Rough figures, taken from calculations and perturbed at random

ordered Hf0.5Zr0.5O2 (Pc), N_O–W_Hf center, atomically ordered alloy
functional: approximate HSE06
remark: a level of N_O–W_Hf may be missing
binding energy (N_O^- + W_Hf^0 → (N_O-W_Hf)^-, isolated defects minus complex): 0.06 eV

α-CaF2, La_Ca–F_i center
functional: approximate HSE06
binding energy (La_Ca^+ + F_i^- → (La_Ca-F_i)^0, isolated defects minus complex): 0.74 eV

ZB GaAs, Cu_Ga–Mg_Ga center
functional: approximate HSE06
binding energy (neutral defects, isolated defects minus complex): -0.21 eV

diamond cubic Si (Fd-3m), Se_Si–V_Si center
functional: approximate HSE06
binding energy (Se_Si^+ + V_Si^- → (Se_Si-V_Si)^0, isolated defects minus complex): 2.59 eV

wurtzite GaN (P6_3mc), Be_Ga–F_i center
functional: approximate HSE06
remark: Be_Ga–F_i can rearrange into a lower defect; F_i can rearrange into a lower defect
binding energy (neutral defects, isolated defects minus complex): 2.19 eV

4H-SiC, Si_C–C_i center
functional: approximate HSE06
binding energy (Si_C^0 + C_i^0 → (Si_C-C_i)^0, isolated defects minus complex): 1.02 eV

o-HfO2 (Pca2_1), F_O–Y_Hf center
functional: approximate HSE06
binding energy (neutral defects, isolated defects minus complex): 5.15 eV

diamond-cubic Ge (Fd-3m), Ga on Ge's site next to In on Ge's site
functional: approximate HSE06
binding energy (neutral defects, isolated defects minus complex): -0.18 eV

wurtzite AlN, Zn_Al–Zn_Al center
functional: approximate HSE06
binding energy (Zn_Al^0 + Zn_Al^+ → (Zn_Al-Zn_Al)^+, isolated defects minus complex): 0.17 eV

cubic Y2O3, Ge_Y–O_i center
functional: approximate HSE06
binding energy (Ge_Y^+ + O_i^0 → (Ge_Y-O_i)^+, isolated defects minus complex): 0.83 eV

alpha-quartz SiO2 (P3221), Al on Si's site next to F on O's site
functional: approximate HSE06
binding energy (Al_Si^- + F_O^- → (Al_Si-F_O)^2-, isolated defects minus complex): -1.17 eV

wurtzite ZnO (P6_3mc), Ag_Zn–V_O center
functional: approximate HSE06
binding energy (Ag_Zn^0 + V_O^2+ → (Ag_Zn-V_O)^2+, isolated defects minus complex): 1.24 eV

cubic Sc2O3 (Ia-3), F on O's site next to a vacancy of Sc
functional: approximate HSE06
remark: the host may rearrange around F_O–v_Sc(+1)
binding energy (F_O^+ + V_Sc^0 → (F_O-V_Sc)^+, isolated defects minus complex): 0.95 eV

beta-Ga2O3 (C2/m), Al on Ga's site next to Li on Ga's site
functional: approximate HSE06
binding energy (Al_Ga^0 + Li_Ga^- → (Al_Ga-Li_Ga)^-, isolated defects minus complex): 0.36 eV

zinc blende ZnSe, H_i–H_i center
functional: approximate HSE06
binding energy (H_i^+ + H_i^+ → (H_i-H_i)^2+, isolated defects minus complex): -0.46 eV

β-Si3N4, Ge_Si–Si_N center
functional: approximate HSE06
remark: some electrons of Ge_Si–Si_N(-3) may be the host's own; Ge_Si–Si_N can rearrange into a lower defect
binding energy (Ge_Si^2- + Si_N^- → (Ge_Si-Si_N)^3-, isolated defects minus complex): 1 eV